Approximate values: calculated results with some random noise added.

For Pb(111) on SiO2(111) (α-cristobalite structure) (remark: this method failed a lab check: a work of adhesion's change between two substrates), the work of interfacial separation per unit area at the approximate r2SCAN+rVV10 level of theory is 0.7 J/m2.
As for P63/mmc Tl(0001) on R-3 ScCl3(0001) (remark: this method failed a lab check: a barrier's change between two metals on one substrate), the p-type barrier height with approximate r2SCAN+rVV10 with HSE06 band edges comes out at about 4.36 eV.
Within the approximate r2SCAN+rVV10 approximation, the unrelaxed interfacial cleavage energy for 1L-WS$_{2}$/Rh (111) takes the value about 1.0 J/m2.
With exchange and correlation described by approximate DFT (r2SCAN), the E$_{bind}$ (isolated defects minus complex) for $\mathrm{C_{O}}^{0}$ + $\mathrm{Cu_{i}}^{+}$ → ($\mathrm{C_{O}}$-$\mathrm{Cu_{i}}$)$^{+}$ for the ($\mathrm{C_{O}}$ + $\mathrm{Cu_{i}}$) complex in alpha-alumina (remark: a level of C_O–Cu_i may be missing) is about 1.68 eV.
Approximate hybrid DFT (HSE06) predicts the highest TS energy among impurity hops for vacancy-assisted diffusion of substitutional Cu on Cd sites in cadmium telluride (CdTe) (q=-3) (remark: The guest and the vacancy have formal charges of one sign, so they may repel, and be kept together only by the definition) to be about 1.05 eV.
For the shift in band alignment of Si$_{0.75}$Ge$_{0.25}$ with respect to silicon for Pb_Ge or Pb_Si at the Si$_{0.75}$Ge$_{0.25}$/Si(001) interface (0.84 × 10¹⁴ atoms per square centimeter) (remark: the alloy is an ordered stand-in), the approximate DFT (r2SCAN) value is 0.01 eV.
Note that the approximate r2SCAN (Ansatz, unrelaxed) E$_{seg}$ (bulk → site) for C at film void site 3 (neighbors Ti ×1, Si ×4) in a-Ti$_{0.50}$Si$_{0.50}$/Si contact stack sample #2 is about 0.15 eV.
With approximate r2SCAN+rVV10 with HSE06 band edges, the n-type barrier height for Bi$_{2}$Al$_{4}$O$_{9}$ (010) covered by Cr$_{2}$AlC (0001) (remark: this method failed a lab check: a barrier's change between two metals on one substrate) is 1.68 eV.
Note that the approximate r2SCAN (VASP, relaxed, spin orbit: False) electron barrier height shift for Sn for Si in the film (site 11, with 6 Ti and 2 Si as neighbours) at a contact of amorphous Ti0.62Si0.38 on Si, sample 2 is about -0.08 eV.
For the migration barrier for 3D diffusion for Ag migration by the vacancy mechanism in ZrN (Fm-3m, rock-salt, on Zr's site, paired with a vacancy of Zr), the approximate DFT (r2SCAN) value is about 3.22 eV.
Approximate DFT (r2SCAN) | Te_Ge or Te_Si at the Si$_{0.5}$Ge$_{0.5}$/Si(001) interface (1.69 × 10¹⁴ atoms per square centimeter) (remark: the alloy is an ordered stand-in) | energy at the substitutional site in the second Si atomic layer relative to the main interface site | 0.00 eV
Within the approximate hybrid DFT (HSE06) approximation, the E$_{bind}$ (isolated defects minus complex) for neutral pair from neutral constituents for the ($\mathrm{V_{La}}$ + $\mathrm{H_{i}}$) complex in A-lanthanum oxide (remark: the host may rearrange around v_La–H_i(0); the host may rearrange around v_La(0)) takes the value about 5.3 eV.
Result for 1L-α-In$_{2}$Se$_{3}$ (octahedral In down)/Au (110), approximate r2SCAN+rVV10 level, unrelaxed interfacial cleavage energy: about 1.0 J/m2.
Entry for the ($\mathrm{B_{C}}$ + $\mathrm{V_{Si}}$) complex in 4H-silicon carbide (remark: B_C–v_Si(0) can rearrange into a lower defect; B_C–v_Si can rearrange into a lower defect): approximate hybrid DFT (HSE06) metastable donor level (+/0) below E$_{c}$ = about 3.2 eV.
In approximate hybrid DFT (HSE06), the E$_{bind}$ (isolated defects minus complex) for Fermi level at the valence band maximum associated with the ($\mathrm{P_{Si}}$ + $\mathrm{V_{Si}}$) complex in zircon (ZrSiO$_{4}$) (remark: the host may rearrange around P_Si–v_Si(+3); P_Si–v_Si(+3) has rearranged away from the named sites; P_Si–v_Si can rearrange into a lower defect; a lower state of P_Si–v_Si(+3) may be missing; v_Si(0) can rearrange into a lower defect; the host may rearrange around v_Si(0); v_Si can rearrange into a lower defect) is about 2.1 eV.
Approximate hybrid DFT (HSE06) migration barrier for 3D diffusion for vacancy-assisted diffusion of substitutional F on O sites in rhombohedral alumina (Al$_{2}$O$_{3}$) (R$\bar{3}$c, #167, corundum, q=+1) (remark: At the highest saddle the closed shell isn't the lowest electronic state): 4.04 eV.
Using approximate hybrid DFT (HSE06), we find that the double acceptor level (-/2-) above E$_{v}$ for Ca on Al's site next to a vacancy of Al in alpha-Al2O3 (R-3c) (remark: Ca_Al–v_Al(-1) can rearrange into a lower defect; Ca_Al–v_Al can rearrange into a lower defect) is 1.50 eV.
